Values estimated by a neural network for materials that may not exist (not first-principles results)

[ML-r2SCAN on a learned potential's paths] ordered Hf0.25Ti0.75N (Pm-3m), migration of the N vacancy, path: the easiest: migration barrier = 2.82 eV
[ML-r2SCAN on a learned potential's paths] LiCaGaAsS (R-3m), interstitial Ca (Ca_i) diffusion, ion charge: 1, path: the easiest: migration barrier = 0.86 eV